{"compound": "MoBi3TiCe3O14", "space_group": "Cmcm, No. 63", "method": "ML-r²SCAN", "spin polarization at the Fermi level [%]": 97}
{"compound": "Pt2CoSc3", "space_group": "Pm, No. 6", "method": "ML-r²SCAN", "saturation magnetization [T]": 0.02}
{"compound": "MgSr2N6O18", "space_group": "P21, No. 4", "method": "ML-r²SCAN", "cohesive energy [eV/atom]": 4.2}
{"compound": "In12Pt7Ga2", "space_group": "P-6, No. 174", "method": "ML-r²SCAN", "density [g/cm3]": 11}
{"compound": "Tb2LaNbO7", "space_group": "Imma", "method": "ML-r2SCAN+U", "remark": "4f levels left out", "predicted energy gap including spin-orbit interaction [eV]": 3.3}
{"compound": "ordered CuBSe0.5S1.5", "space_group": "C2, No. 5", "system": "point defect Se(B), at the allowed chemical potentials that minimize its formation energy", "method": "ML-r2SCAN with HSE06 band edges", "remark": "further charges may be stable", "E_f(q = -1, E_F = E_VBM) [eV]": 5.1}
{"compound": "La12V9Zn3Pt4Rh8", "space_group": "P-62m", "method": "ML-r²SCAN", "volume-normalized absorption cross section of a small nanosphere in water (400–700 nm) [μm²/μm³]": 14}
{"compound": "Y2Ga2Na2O", "space_group": "Cmcm, No. 63", "method": "ML-r²SCAN", "predicted energy gap including spin-orbit interaction [eV]": 0.0}
{"compound": "chalcopyrite CdSiSb2", "system": "neutral point defect Vac(Sb), Sb-rich limit", "method": "ML-r²SCAN", "defect formation energy (no ionic relaxation) [eV]": 2.7}
{"compound": "Ni2ZrSe2", "space_group": "P-3m1, No. 164", "method": "ML-r²SCAN", "E-modulus [GPa]": 71}
{"compound": "As2Se5", "space_group": "C2/m", "system": "at 300 K", "method": "ML-r2SCAN+rVV10", "C_V per unit volume [MJ/(m³ K)]": 1.5}
{"compound": "Sc9Ag2GePd6", "space_group": "P4/mmm, No. 123", "method": "ML-r²SCAN", "volume-normalized absorption cross section of a small nanosphere in water (400–700 nm) [μm²/μm³]": 27}